About these data: all values are estimated by a machine-learned model of the named method and are neither calculated nor measured. Some random noise has been added.

If surrogate HSE is used for the carbon-fluorine pair (C_i–F_Te) in cubic zinc telluride, the resulting E_b for neutral pair from neutral constituents (energy cost of separating the pair) is 3.3 eV.
Evaluating the segregation energy (dopant energy at the best interface site minus that inside the semiconductor) for a single Se atom replacing Si at the buried interface of Ta3Au-covered Si(110) (remark: an idealized interface) with surrogate r²SCAN gives about -2.9 eV.
The short answer is that the surrogate HSE stepwise interstitial binding energy for diamond-cubic Ge (Fd-3m) containing the F interstitial attached to a dopant-vacancy complex of composition SeV (remark: all defects neutral) is 1.7 eV.
Note on a single In2B2V defect in diamond-cubic Ge: total neutral-cluster binding energy with surrogate HSE is about 2.2 eV.
Surrogate HSE binding energy (positive if they attract) (between neutral defects) for Sr<sub>Si</sub>–Sc<sub>Si</sub> in Si: about 2.9 eV.
Estimated attachment energy (one extra neutral interstitial joining a neutral cluster, positive if bound) for the TeV cluster in diamond cubic Si (Fd-3m) with a single Li interstitial attached (surrogate HSE): 1.4 eV.
Using surrogate HSE, we find that the binding energy (positive if they attract) (between neutral defects) for a vacancy of B next to Mn on B's site in h-BN (P63/mmc) is 2.97 eV.
Surrogate r²SCAN+rVV10 | a film of Sn(100) on MnP-structured PtSi(111) with an amount of N equivalent to 0.43 ML at the interface (remark: this method has passed no lab check, and failed one on pairs that react) | relaxed film-substrate work of separation | 1.78 J/m²
Here the interstitial trapping energy (energy before capture minus energy after, neutral charge states throughout) for a vacancy decorated with three N on adjacent substitutional sites in germanium after capturing Pd at an interstitial site is given by surrogate HSE as 1.46 eV.
